In place of calculations or measurements, all entries below give a machine-learned model's estimate of what the named method would yield. Some random noise has been added.

Question: For the nearest-neighbour configuration of one O atom in place of a host S atom and Nb on the Zn sublattice in zinc-blende ZnS (remark: all defects neutral), what is the binding energy in surrogate HSE06? Answer: about 1.7 eV.
The surrogate HSE06 number for the pair binding strength (energy by which the neutral pair lies below its separate neutral constituents) of a pair of adjacent defects in monolayer MoS2 comprising a single Se atom replacing S and H occupying one S site is about 0.6 eV.
This section concerns the interface between Rh(001) and O-ended delafossite-type PdCoO2(0001) containing H at a coverage of 0.55 ML (remark: this method has passed no lab check, and failed one on pairs that react), whose relaxed separation work in surrogate r2SCAN+rVV10 is 1.3 J/m2.
The segregation energy (dopant energy at the best interface site minus that inside the semiconductor) for Na at an interstitial site at the junction of In and Ge(111) (remark: an idealized interface), according to surrogate r2SCAN, is -1.2 eV.
Surrogate HSE06 association energy (energy released on pairing, with all species neutral) for a complex of one Pt atom in an interstitial position and Sb occupying one Ge site at nearest-neighbour separation in SiGe: 0.48 eV.
For the relaxed work of adhesion for the W(110)/NaF(001) (rock salt structure) junction incorporating 1.4e15 O atoms per square centimetre (remark: not checked against measurements), the surrogate r2SCAN value is 0.0 J/m2.
The segregation energy per atom (most stable interface position minus a position inside the semiconductor) obtained with surrogate r2SCAN for Sn on a host lattice site at the interface of Ti2Pd on Si(110) (remark: an idealized interface) is -0.6 eV.
If surrogate r2SCAN+rVV10 is used for a film of Pt3Sn(111) on rutile-type MgF2(101) with an amount of C equivalent to 0.88 ML at the interface (remark: this method failed a lab check: a work of adhesion's change between two substrates), the resulting work of separation (relaxed separated slabs minus the joined interface, per unit area, with the impurity on its preferred side) is 0.48 J/m2.
For reference, the surrogate HSE06 defect-defect binding energy for substitutional H on the Si site and the Sn-on-Si substitution on neighbouring sites in SiGe (F-43m) (remark: all defects neutral) is about 0.4 eV.
Surrogate HSE06 predicts the complex binding energy (sum of the two neutral formation energies minus that of the neutral pair) for B on the Ge sublattice adjacent to a substitutional vanadium atom in Ge to be 1.0 eV.
For silicon with an extra Li atom between lattice sites sitting right next to substitutional Zr on the Si site, surrogate HSE06 gives the pairing energy (isolated neutral defects minus neutral pair, positive if bound) as 0.61 eV.
The work of separation (relaxed separated slabs minus the joined interface, per unit area, with the impurity on its preferred side) obtained with surrogate r2SCAN+rVV10 for the Au(111)/VB(101) (CrB structure) junction incorporating H at a dose of 1.0e15 cm^-2 (remark: this method has passed no lab check, and failed one on pairs that react) is 1.3 J/m2.
The table lists the surrogate r2SCAN+rVV10 relaxed separation work (lower of the values for leaving the impurity on the film or on the substrate) for Ta-ended Ta2AlC(0001) (211 MAX structure) coated with TiN(001), with 13.3 atoms of H per square nanometre at the boundary (remark: this method has passed no lab check, and failed one on pairs that react) as 1.0 J/m².
With the surrogate r2SCAN functional, the dopant segregation energy (best interface site relative to the semiconductor interior, negative if the interface is preferred) for substitutional Zn on the Si site sitting between the ScSi film and the Si(111) surface (remark: an idealized interface) works out to -2.2 eV.
